Estimates for ideal, clean interfaces

crystal & functional & remark & interfacial work of separation [J m-2] \\
\hline
cubic SrTl(111) grown on CsCl-type TbZn(110) & ML-estimated r2SCAN+rVV10 & - & 1.6 \\
I4/mcm CuAl2(101) on Cmmm BiTi8O7(010) & ML-estimated r2SCAN+rVV10 & - & 1.6 \\
Mo$_{5}$Si$_{3}$(101) with an Ag(001) overlayer & ML-estimated r2SCAN+rVV10 & this method has passed no lab check, and failed one on pairs that react & 2.4 \\
tetragonal Ti$_{2}$N(210) grown on rock-salt ErAs(100) & ML-estimated r2SCAN+rVV10 & - & 2.2 \\
body-centered tetragonal In(101) grown on TaN(10$\bar{1}$1) (P$\bar{6}$m2) & ML-estimated r2SCAN+rVV10 & - & 2.8 \\
cementite-type Cr$_{3}$C(011) grown on bcc Na(100) & ML-estimated r2SCAN+rVV10 & - & 1.6 \\
LaInO$_{3}$(001) with an Os(0001) overlayer & ML-estimated r2SCAN+rVV10 & this method failed a lab check: a work of adhesion's change between two substrates & 2.1 \\
fcc Al(110) grown on tetragonal W$_{5}$Si$_{3}$(110) & ML-estimated r2SCAN+rVV10 & - & 3.3 \\
rhombohedral Sb(01$\bar{1}$5) grown on TaN(10$\bar{1}$0) (P$\bar{6}$m2) & ML-estimated r2SCAN+rVV10 & - & 0.5 \\
orthorhombic PtSi(011) grown on tetragonal Ta$_{2}$Se(001) & ML-estimated r2SCAN+rVV10 & - & 0.7 \\
tetragonal TiAl(110) grown on antiperovskite Ti$_{3}$AlN(100) & ML-estimated r2SCAN+rVV10 & - & 4.2 \\
Fm-3m Fe3Al(110) on R-3m BaTiF6(01-12) & ML-estimated r2SCAN+rVV10 & this method failed a lab check: work of separation & 0.7 \\
tetragonal Ti$_{2}$N(110) grown on rock-salt KI(110) & ML-estimated r2SCAN+rVV10 & this method failed a lab check: work of separation & 0.8 \\
tetragonal YB$_{4}$(100) grown on hexagonal CaAgP(0001) & ML-estimated r2SCAN+rVV10 & this method failed a lab check: work of separation & 1.7 \\
TiSi$_{2}$(001) (Fddd) grown on β-PbF$_{2}$(111) & ML-estimated r2SCAN+rVV10 & this method failed a lab check: work of separation & 1.2 \\
cubic LaSb(100) grown on orthorhombic AlGaN$_{2}$(010) [wurtzite (10-10)] & ML-estimated r2SCAN+rVV10 & this method failed a lab check: work of separation & 1.2 \\
tetragonal CuAl$_{2}$(101) grown on cubic Mo$_{3}$Ga(100) & ML-estimated r2SCAN+rVV10 & - & 4.3 \\
orthorhombic ZrPtGe(100) grown on cubic YP(100) & ML-estimated r2SCAN+rVV10 & - & 2.3 \\
fcc Rh(100) grown on cubic DyH$_{2}$(111) & ML-estimated r2SCAN+rVV10 & - & 3.4 \\
stannite Cu$_{2}$CdSnTe$_{4}$(001) grown on tetragonal HgCdTe$_{2}$(001) [zincblende (100)] & ML-estimated r2SCAN+rVV10 & - & 0.4 \\
fcc Pt(100) grown on orthorhombic Nb$_{2}$C(201) & ML-estimated r2SCAN+rVV10 & - & 5.4 \\
Pm-3m HfRu(111) on P63/mmc V2GaC(0001) & ML-estimated r2SCAN+rVV10 & - & 4.9 \\
fluorite-type PtIn$_{2}$(110) grown on hexagonal C(0001) & ML-estimated r2SCAN+rVV10 & - & 0.3 \\
tetragonal VNi$_{3}$(001) grown on rock-salt NaI(100) & ML-estimated r2SCAN+rVV10 & this method failed a lab check: work of separation & 0.7 \\